Neural-network predictions for known or invented materials:

ML-r2SCAN predicts that Be and Zn on each other's sites in BeZn3Te4 in P-43m (charge: 0) has an energy to exchange two nearby atoms of 0.02 eV.

ML-r2SCAN predicts that the Nb–P antisite pair in Nb4P3N in #44 (charge: 0) has an energy to exchange two nearby atoms of 5.97 eV.

ML-r2SCAN gives Ga and Co on each other's sites in SrCo2Ga in Pnma (charge: 0) an energy to exchange two nearby atoms of 0.49 eV.

ML-r2SCAN predicts that Cr and B on each other's sites in VCr3B8 in Cm (charge: 0) has an energy to exchange two nearby atoms of 3.75 eV.

ML-r2SCAN predicts that the Te–La antisite pair in La9Te2 in #141 (charge: 0) has an energy to exchange two nearby atoms of 1.69 eV.

ML-r2SCAN predicts that Ga and V on each other's sites in GaVO4 in C2/m (charge: 0) has an energy to exchange two nearby atoms of 1.38 eV.

ML-r2SCAN gives the Ta–Hf antisite pair in Hf2TaN3 in #139 (charge: 0) an energy to exchange two nearby atoms of -0.19 eV.

ML-r2SCAN predicts that the Y–Zn antisite pair in Y4ZnSe3 in #221 (charge: 0) has an energy to exchange two nearby atoms of 4.47 eV.

ML-r2SCAN gives the B–Pt antisite pair in Pt7B3 in #186 (charge: 0) an energy to exchange two nearby atoms of 3.51 eV.

ML-r2SCAN predicts that Na and Nb on each other's sites in Na7NbO6 in R3 (charge: 0) has an energy to exchange two nearby atoms of 2.09 eV.

ML-r2SCAN predicts that the Pd–Y antisite pair in Y5Pd2O12 in #12 (charge: 0) has an energy to exchange two nearby atoms of 2.42 eV.

ML-r2SCAN gives Ga and As on each other's sites in GaAs in F-43m (charge: 0) an energy to exchange two nearby atoms of 2.27 eV.

ML-r2SCAN predicts that the Ir–Ge antisite pair in GeIr2B in #62 (charge: 0) has an energy to exchange two nearby atoms of 2.56 eV.

ML-r2SCAN gives the Sr–Y antisite pair in SrY2Se4 in #62 (charge: 0) an energy to exchange two nearby atoms of 1.13 eV.

ML-r2SCAN gives the In–Au antisite pair in AuInHfO5 in #14 (charge: 0) an energy to exchange two nearby atoms of 1.06 eV.

ML-r2SCAN gives the P–In antisite pair in InGaAs3P3 in #59 (charge: 0) an energy to exchange two nearby atoms of 1.61 eV.

ML-r2SCAN predicts that the W–Ga antisite pair in W3Ga in #223 (charge: 0) has an energy to exchange two nearby atoms of 2.20 eV.

ML-r2SCAN predicts that the Ru–La antisite pair in Na2La2Y2RuN in #164 (charge: 0) has an energy to exchange two nearby atoms of 3.87 eV.

ML-r2SCAN gives Sc and Sb on each other's sites in ScSbO4 in Pnc2 (charge: 0) an energy to exchange two nearby atoms of 1.00 eV.

ML-r2SCAN predicts that Rh and Pt on each other's sites in RhPdPt in Pmmn (charge: 0) has an energy to exchange two nearby atoms of -0.03 eV.

ML-r²SCAN+rVV10 gives the F–Sn antisite pair in Sn3S2OF6 in #1 (charge: 0) an energy to exchange two nearby atoms of 4.21 eV.

ML-r2SCAN predicts that Bi and C on each other's sites in Y3CBi in Pm-3m (charge: 0) has an energy to exchange two nearby atoms of 4.64 eV.

ML-r2SCAN predicts that Al and N on each other's sites in AlN in P63mc (charge: 0) has an energy to exchange two nearby atoms of 14.87 eV.

ML-r2SCAN predicts that the Au–Ge antisite pair in Au4Ge3P5 in #7 (charge: 0) has an energy to exchange two nearby atoms of 1.12 eV.

ML-r2SCAN predicts that the Cd–Sb antisite pair in Cd4Sb2O9 in #165 (charge: 0) has an energy to exchange two nearby atoms of 2.86 eV.

ML-r2SCAN gives the I–Zn antisite pair in AlZn2GaI2O12 in #82 (charge: 0) an energy to exchange two nearby atoms of 3.58 eV.

ML-r2SCAN predicts that Sc and Ta on each other's sites in Sc3Ta2WC6 in C2/m (charge: 0) has an energy to exchange two nearby atoms of 0.02 eV.

ML-r2SCAN predicts that the Cr–N antisite pair in CrN (chromium nitride) in #221 (charge: 0) has an energy to exchange two nearby atoms of 10.67 eV.

ML-r2SCAN predicts that Ga and Sr on each other's sites in SrGa2O4 in Pnma (charge: 0) has an energy to exchange two nearby atoms of 3.28 eV.

ML-r2SCAN predicts that the Sn–Fe antisite pair in Re2FeSn in #225 (charge: 0) has an energy to exchange two nearby atoms of 0.66 eV.

ML-r2SCAN gives the Pd–Zn antisite pair in Pd3Zn in #221 (charge: 0) an energy to exchange two nearby atoms of 0.45 eV.

ML-r2SCAN predicts that the Sb–O antisite pair in CaY2Sb2PbO8 in #1 (charge: 0) has an energy to exchange two nearby atoms of 4.76 eV.